Machine-learning estimates, not calculations

Within ML-predicted HSE06, the nearest-neighbour pair of the Be interstitial and one Hf atom in place of a host Zr atom in m-ZrO2 is found to have a charge-conserving binding energy for Hf_Zr(0) + Be_i(+2) → Hf_Zr–Be_i(+2) of 0.04 eV. Zinc replacing a hafnium atom beside substitutional gallium on the hafnium sublattice in HfZrO4 (Pc) (an ordered alloy) was studied in estimated HSE06, where its energy released by the reaction Ga_Hf(+1) + Zn_Hf(+1) → Ga_Hf–Zn_Hf(+2) equals 0.79 eV. Within ML-estimated HSE06, the I_O-W_Hf complex in monoclinic HfO2 (P21/c) is found to have a binding energy of the complex formed via I_O(+1) + W_Hf(-1) → I_O–W_Hf(0) of 1.4 eV. Within surrogate HSE06, a complex of P substituting for Ge and a Be atom at an interstitial site in zinc-blende SiGe (F-43m) (an ordered alloy) is found to have a binding energy (positive if they attract) (Fermi level at the conduction band's bottom) of 0.3 eV. The Sc_In-H_i pair in zinc-blende InP was studied in surrogate HSE06, where its binding energy (positive if they attract) (Sc_In(0) + H_i(-1) → Sc_In–H_i(-1)) equals 0.25 eV. Ca on B's site next to La on B's site in c-BN was studied in ML-HSE06, where its reaction energy gain for Ca_B(+1) + La_B(+1) → Ca_B–La_B(+2) equals 1.47 eV. The Si-on-Zn substitution as a nearest neighbour of O on the Te sublattice in zinc-blende ZnTe was studied in ML-HSE06, where its binding energy (positive if they attract) (Fermi level at mid-gap) equals 0.52 eV. A lattice vacancy next to a vanadium interstitial in Si-I was studied in ML-estimated hybrid DFT (HSE06), where its E_bind (positive = bound) for V_Si⁰ + vanadium_i⁺¹ ⇌ (V_Si-vanadium_i)⁺¹ equals 2.42 eV.